Output of a DFT surrogate

## Y₂Zr₃Se₉ in R3̄m, rhombohedral
ML-DFT-r2SCAN results
r2SCAN electronic dielectric constant: 8.4

## Cs₂Mg₂RhSb₃O₁₂ in R3, rhombohedral
ML-r²SCANh results
electronic contribution to the dielectric constant: 3.31

## Zn₂InRhN₂O₂ in Pmc2₁, orthorhombic
ML-DFT-HSE06 results
electronic contribution to the dielectric constant: 6.43

## C5H8NO8PSr2 in P-1
ML-DFT-HSE06 results
electronic contribution to the dielectric constant: 2.58

## AcVO₄ in C2/c, monoclinic
ML-DFT-r2SCAN results
r2SCAN electronic dielectric constant: 4.01

## Al₂Cd₂S₄BrCl in P4̄2m, tetragonal
ML-DFT-HSE06 results
electronic contribution to the dielectric constant: 3.98

## MgZn₂Cd₆Te₉ in Pc, monoclinic
ML-DFT-r2SCAN results
r2SCAN electronic dielectric constant: 7.05

## O₂P₂Se₆ in P2₁/c, monoclinic
ML-r²SCAN and r²SCAN+rVV10 results
electronic contribution to the dielectric constant: 5.56